Machine-learning estimates, not calculations

| crystal | space group | system | theory | remark | result |
|---|---|---|---|---|---|
| sapphire (Al2O3) | - | As_O-Zn_Al complex | ML-HSE06 | shallow levels aren't counted | depth of the -1/-2 level below the CBM 3.81 eV |
| polar orthorhombic HfO2 | Pca21 | one As atom in place of a host Hf atom paired with the W-on-Hf substitution at nearest-neighbour distance | ML-predicted HSE06 | - | binding energy of the -6 complex -0.54 eV |
| diamond cubic Si | Fd-3m | substitutional Au on the Si sublattice next to interstitial Co | surrogate HSE06 | - | binding energy (positive if they attract) (Au_Si(-1) + Co_i(+1) → Au_Si–Co_i(0)) 1.04 eV |
| α-quartz GeO2 | P3121 | substitutional As on the O site as a nearest neighbour of the Sr-on-Ge substitution | estimated HSE06 | - | binding energy (positive if they attract) (Fermi level at mid-gap) 3.54 eV |
| monoclinic Ga₂O₃ | - | complex of substitutional tin on the gallium site and an interstitial vanadium atom | ML-estimated hybrid DFT (HSE06) | - | E_bind for Sn_Ga⁺¹ + vanadiumᵢ⁺³ → (Sn_Ga–vanadiumᵢ)⁺⁴ (isolated defects minus complex) -1.07 eV |
| bulk hexagonal BN | - | F_N substitutional defect directly beside Si occupying one B site | estimated HSE06 | - | binding energy (attraction positive) for F_N(0) + Si_B(-1) → F_N–Si_B(-1) 2.61 eV |
| zinc-blende InP | - | one W atom in place of a host In atom and B occupying one In site on neighbouring sites | estimated HSE06 | - | binding energy associated with B_In(0) + W_In(+2) → B_In–W_In(+2) 0.08 eV |
| alpha-quartz SiO2 | P3221 | F_i interstitial beside Se replacing an O atom | ML-HSE06 | shallow levels aren't counted | transition level for +3/+2 relative to the VBM 0.01 eV |